| Crystal | Functional | Density [g/cm³] |
|---|---|---|
| amorphous Ge86Sc14 oxide | an ML model of a learned potential | 3.3 |
| melt-quenched amorphous Si0.58La0.25Y0.11Ti0.06Ox | an ML model of a learned potential | 3.8 |
| melt-quenched amorphous Ge–As–Se (24 at.% Ge, 34 at.% As and 42 at.% Se) | an ML model of a learned potential | 4.4 |
| amorphous As16Ge18Sb20Te39Se7 | an ML model of a learned potential | 5.5 |
| amorphous Al54Y32Sb10Mg4 oxide | an ML model of a learned potential | 4.0 |
| melt-quenched amorphous Mg0.65Si0.29Ta0.04La0.02Ox | an ML model of a learned potential | 3.3 |
| amorphous As7Se7Sb13Te73 | an ML model of a learned potential | 5.8 |
| amorphous Ge20Si7S73 | an ML model of a learned potential | 2.1 |
| amorphous As61Ge9Ga9Te21 | an ML model of a learned potential | 5.0 |
| melt-quenched amorphous Ge–As–Sb (14 at.% Ge, 18 at.% As and 68 at.% Sb) | an ML model of a learned potential | 5.7 |
| melt-quenched amorphous Ga–As–Te–Se (9 at.% Ga, 39 at.% As, 24 at.% Te and 28 at.% Se) | an ML model of a learned potential | 4.8 |
| melt-quenched amorphous Si–As–Te–Se (22 at.% Si, 29 at.% As, 30 at.% Te and 19 at.% Se) | an ML model of a learned potential | 4.2 |